Sr3Al2W2Cl8O8 [I4], Nb substitutional on W (NbW) / ML-DD-RSH-CAM (remark: further charges may be stable) / (0/-) defect level above the top of the valence band: 2.3 eV
film of cubic ScAs(100) on cubic BaSnO3(110) / ML-r²SCAN+rVV10 (remark: this method failed a lab check) / work of separation (WoS): 1.4 J/m^2
Ba2CaB2S6 [R-3m] / ML-r²SCAN / average electron effective mass: 0.9 m_e
RhBi on 3C-SiC(001) / ML-r²SCAN / interfacial energy: 1.0 J/m^2
Hf9Zr4Sc3C8 [P63mc] / ML-r²SCAN / predicted bandgap energy: 0.0 eV
ScSb3O9 [Cmcm] / ML-r²SCAN / predicted bandgap energy: 2.1 eV
P63/mmc La(0001) on Cmc21 Rb2Se3(110) / ML-r²SCAN+rVV10 with HSE06 band edges (remark: this method failed a lab check) / Schottky barrier Φn: 0.6 eV
Sr5(YO3)3F [Cm], interstitial F (F(i)) diffusion, ion charge: -1, path: the easiest / ML-HSE06 on a learned potential's paths / migration barrier Em: 0.6 eV
Hg dissolved in Al at 650 K / ML-r²SCAN / grain boundary segregation free energy: -0.4 eV
amorphous Ge30As4Te26S40 / ML-r²SCAN+rVV10 (remark: a learned potential made the glass) / ΔEf: -0.1 eV per atom
MnGaAlTe3Se [P1] / ML-r²SCAN+rVV10 / effective mass of holes: 1.1 m_e
Ca3Nb2In4C3O19 [P2_1] / ML-r²SCAN / clamped-ion dielectric permittivity ε(∞): 4.0
TiMn3Ni2O9 [P2_12_12], (102) surface, from the bulk band edges / ML-r²SCAN+U / E_vac − E_VBM: 5.8 eV
film of hexagonal WC(10-11) on rhombohedral Sb2Te3(0001) / ML-r²SCAN+rVV10 with HSE06 band edges (remark: this method failed a lab check) / Schottky barrier Φn: -0.3 eV
In0.25Ga0.75As0.1875P0.8125/AlAs0.3125P0.0625Sb0.625 heterojunction, strained to InAs0.875Sb0.125 (001) / ML-HSE06+SOC (remark: this method failed a lab check) / band offset CBM(AlAs0.3125P0.0625Sb0.625) − CBM(In0.25Ga0.75As0.1875P0.8125): 0.7 eV
Ti(ZrO3)2 [P2_1/c], (10-2) surface / an ML model of the study of adsorption in HSE06 (starting from r²SCAN's structures) / ΔE_ads(CO) at the HSE06 level: -0.3 eV
Mn2InCr3S8 [R-3m] / ML-HSE / predicted bandgap energy: 2.1 eV
Ti2Ir2BiAs [Pm], O substitutional on As (OAs) / ML-r²SCAN with HSE06 band edges (remark: further charges may be stable) / (0/-) defect level above the top of the valence band: 0.3 eV
MoPt2Si3 on GaN(0001) / ML-r²SCAN with HSE06 band edges (remark: this method failed a lab check) / Schottky barrier Φn: 0.8 eV
ZrPd4Zn2In [P4/mmm] / ML-r²SCAN / heat of formation: -0.6 eV per atom
CaPd4In3 [P4/mmm] / ML-r²SCAN / plasma frequency: 6.2 eV
Pm-3m HoTl(110) on P63/mmc Zr2InN(0001) / ML-r²SCAN+rVV10 (remark: this method failed a lab check) / work of separation (WoS): 2.9 J/m^2
TiS2–single-layer SnO interface / ML-r²SCAN+rVV10 with HSE06 band edges (remark: this method failed a lab check) / Schottky barrier Φn: 3.2 eV
CsTiIO6 [P312] / ML-r²SCAN / average electron effective mass: 1.0 m_e
amorphous Se0.74Ga0.11Si0.09Ge0.06 / ML-HSE (remark: a learned potential made the glass) / predicted bandgap energy with band tails omitted: 2.2 eV
Rh3Tl2Te2 [R-3m] / ML-r²SCAN / shear modulus: 34 GPa
boron selenide (B2Se3) [P2_1/c] / ML-r²SCAN+rVV10 / effective mass of holes: 1.5 m_e
ZrSi2O6 [P4_2/mnm] / ML-r²SCAN+rVV10 / predicted bandgap energy: 3.5 eV
RbAlH4 [P21/m] / ML-r²SCAN (remark: without LO-TO splitting) / highest optical phonon frequency at Γ: 1846 cm-1
film of crystalline TaZrC2 on a-HfSiO4 / ML-r²SCAN (remark: a learned potential made the glass) / unrelaxed work of separation: 1.3 J/m^2
I-43d Sc4C3(110) on P63mc BeO(11-20) / ML-r²SCAN+rVV10 (remark: this method failed a lab check) / work of separation (WoS): 1.3 J/m^2
TlPu2F7 [Cmmm] / ML-r²SCAN / average electron effective mass: 18 m_e